orthorhombic gallium aluminum nitride Ga$_2$AlN$_3$ (Imm2), substitutional S on the N site, optimal growth conditions for forming the defect by ML-r2SCAN with HSE06 band edges (remark: further charges may be stable) → formation energy with Fermi level in mid gap 1.3 eV